Surrogate-model predictions for known or invented materials:

SrCaMn2Bi2H2 (112) surface (space group Pmma)
functional: ML-r²SCAN
ionization potential: 3.94 eV

amorphous Si73Y24Ti3 oxynitride with 12% N
functional: ML-HSE
remark: a learned potential made the glass
predicted gap with tail states: 4.34 eV

K4MgCoSi6O16 (space group Pnma)
functional: ML-r2SCAN+U
predicted band gap: 3.80 eV

Sr2P2O7 (space group Cccm)
functional: ML-r2SCAN+U
bulk modulus: 77 GPa

junction between GaAsP (P content 12.5%) and GaAs, pseudomorphic on In0.1875Ga0.8125As(001)
functional: ML-HSE06 + spin-orbit coupling
remark: this method failed a lab check
hole barrier from the first layer into the second: -0.02 eV

Hf–As–Se glass (24 at.% Hf, 31 at.% As and 45 at.% Se)
functional: ML-r²SCAN
remark: a learned potential made the glass
static dielectric constant: 16.3

non-crystalline Bi–Ga–In (69 at.% Bi, 25 at.% Ga and 6 at.% In)
functional: ML-r2SCAN+rVV10
remark: a learned potential made the glass
Young's modulus: 32.0 GPa

antimony in silver at 700 K
functional: ML-r²SCAN
free energy of segregation to grain boundaries: -0.16 eV

TiRu2P3 (space group Pmn21)
functional: ML-r2SCAN+rVV10
bulk modulus: 203 GPa

Ba2Ni6BP (space group R-3m)
functional: ML-r²SCAN
plasma frequency: 2.14 eV

MgRu4Mn (space group F-43m)
functional: ML-r²SCAN
formation energy: 0.11 eV per atom

HfTiO4 (space group P2/c), Sc on Hf's site
functional: ML-HSE
remark: further charges may be stable
transition level above valence band (0/-1): 0.66 eV

Zn2SnF8 (11-1) surface (space group C2/m), from the bulk band edges
functional: ML-HSE
ionization potential: 10.88 eV

SiScOx glass (Si:Sc = 70:30)
functional: an ML model of a learned potential
density: 2.56 g/cm³

MgIn2Te2Se2 (space group C2)
functional: ML-r2SCAN+rVV10
remark: without LO-TO splitting
highest zone-center phonon frequency: 270 cm⁻¹

junction between GaAsSb (Sb content 62.5%) and InP, pseudomorphic on GaAs(001)
functional: ML-HSE06 + spin-orbit coupling
remark: this method failed a lab check
electron barrier from the first layer into the second: -0.32 eV

Ba(110) on SnO2(110) (rutile structure)
functional: ML-r2SCAN+rVV10
remark: this method failed a lab check
work of separation: 2.61 J/m²

Sc5Mo (0001) surface (space group P-6m2)
functional: ML-r²SCAN
work function: 3.43 eV

largely disordered BeRh on a-ZrO2, with 2 interfacial O atoms per nm²
functional: ML-r²SCAN
remark: a learned potential made the glass; this method failed a lab check
effective work function: 4.21 eV

Cs3In2AgBr2Cl6 (001) surface (space group I4/mmm)
functional: ML-r2SCAN+rVV10
work function: 3.99 eV

CaCuF4 (space group I4/mcm)
functional: ML-HSE
predicted band gap: 5.54 eV

Ti5In2Ge2N2 (space group R3m)
functional: ML-r²SCAN
shear modulus: 75 GPa

amorphous Al58As33Y9 oxide
functional: ML-r²SCAN
remark: a learned potential made the glass
formation energy: -2.80 eV/atom

Cs2K2ZnSb2 (space group R-3m), for T = 300 K
functional: ML-r2SCAN+rVV10
isotopically pure lattice thermal conductivity: 0.69 W/(m K)